# Predictions of a model fitted to DFT for known or invented materials (not simulated directly)

La2VN3 [#15], neutral v_{N} center, nitrogen chemical potential at its upper limit
functional: ML-r2SCAN
E_f: 3.30 eV

NaZr4TiN6 [#221]
functional: ML-r2SCAN
bulk modulus B_0: 240 GPa

MgRuSe4 [#33]
functional: ML-r2SCAN
predicted E_gap: 0.75 eV

PbHf0.25Ti0.75O3/SrHfO3 on SrHfO3(001)
functional: an ML model of a dielectric-dependent hybrid + spin-orbit coupling
remark: this method failed a lab check
electron barrier from PbHf0.25Ti0.75O3 into SrHfO3: 2.58 eV